Rough figures, taken from calculations and perturbed at random

crystal  space group  system  method  remark  result
Sc2O3  Ia-3  Co hopping between interstitial positions, bixbyite, singly positive, unpaired electrons: 2  approximate r2SCAN  -  three-dimensional migration energy 1.41 eV
SnO2  P42/mnm  Vac_O-mediated C_O diffusion, rutile, net charge 0, unpaired electrons: 2  approximate r2SCAN  At the lowest form or the saddle a carrier is only weakly bound, and spreads over much of the supercell  migration energy barrier along the [0 0 1] direction 3.04 eV
ZnO  -  P hopping between interstitial positions, triply positive  approximate HSE06  In r2SCAN a form with the displaced host atom further from the guest, or the host further rearranged, lies up to 0.3 eV below the lowest compact form; At the lowest form or the saddle a carrier is only weakly bound, and spreads over much of the supercell  energy barrier for migration within the (0 0 1) plane 1.08 eV